Values estimated by a neural network for materials that may not exist (not first-principles results):

When Ir8Co8Fe3V9 (P321) is calculated with ML-r²SCAN, the absorption of a small sphere in water (400 to 700 nm) is 7.73 μm²/μm³.

When Zn4Yb9 (I4/m) is calculated with ML-r²SCAN, the absorption of a small sphere in water (400 to 700 nm) is 26.1 μm²/μm³.

We ran ML-r²SCAN on CoNb3Ti2 (R-3m) and found that its absorption of a small sphere in water (400 to 700 nm) is 11.8 μm²/μm³.

When ScCuAu4 (P4/mmm) is calculated with ML-r²SCAN, the absorption of a small sphere in water (400 to 700 nm) is 19.6 μm²/μm³.

We ran ML-r²SCAN on ZnNiLaGe2 (I-4m2) and found that its absorption of a small sphere in water (400 to 700 nm) is 14.5 μm²/μm³.

When PdLa5Se2S2 (C2/m) is calculated with ML-r2SCAN+rVV10, the absorption of a small sphere in water (400 to 700 nm) is 23.7 μm²/μm³.

We ran ML-r²SCAN on Ag3ZnNi4 (P4/mmm) and found that its absorption of a small sphere in water (400 to 700 nm) is 21.6 μm²/μm³.

When AlPd8Mg2 (C2/m) is calculated with ML-r²SCAN, the absorption of a small sphere in water (400 to 700 nm) is 18.8 μm²/μm³.

We ran ML-r²SCAN on ZnRh3Ta2 (P-3m1) and found that its absorption of a small sphere in water (400 to 700 nm) is 10.1 μm²/μm³.

We ran ML-r²SCAN on Rh3PtAs8 (C2) and found that its absorption of a small sphere in water (400 to 700 nm) is 7.70 μm²/μm³.

When AgIn2Mg18La (I4/mmm) is calculated with ML-r²SCAN, the absorption of a small sphere in water (400 to 700 nm) is 8.76 μm²/μm³.

When HfAs (P63/mmc) is calculated with ML-r²SCAN, the absorption of a small sphere in water (400 to 700 nm) is 18.0 μm²/μm³.